1. GaWYO<sub>6</sub> (P4<sub>2</sub>nm): ML-r2SCAN and HSE06 maximum piezoelectric energy-harvesting figure of merit (FOM) 3.37 GPa
2. RbAlAsO4F (Cc): ML-r²SCAN maximum piezoelectric energy-harvesting figure of merit (FOM) 0.77 GPa
3. CsTe (Cmc2<sub>1</sub>): ML-r2SCAN+rVV10 and r2SCAN maximum piezoelectric energy-harvesting figure of merit (FOM) 0.09 GPa
4. Dy<sub>3</sub>HgCrS<sub>7</sub> (Fmm2): ML-r2SCAN and HSE06 maximum piezoelectric energy-harvesting figure of merit (FOM) 1.12 GPa
5. W2In3O9 (P1): ML-PBEsol+U maximum piezoelectric energy-harvesting figure of merit (FOM) 5.49 GPa
6. Sn3(PO4)P (P3): ML-r2SCAN and HSE06 maximum piezoelectric energy-harvesting figure of merit (FOM) 1.37 GPa
7. LaNd<sub>3</sub>Cr<sub>4</sub>O<sub>16</sub> (C222): ML-r²SCAN maximum piezoelectric energy-harvesting figure of merit (FOM) 0.30 GPa
8. Cu<sub>3</sub>TiSb<sub>4</sub> (P-43m): ML-r2SCAN+rVV10 and r2SCAN maximum piezoelectric energy-harvesting figure of merit (FOM) 0.50 GPa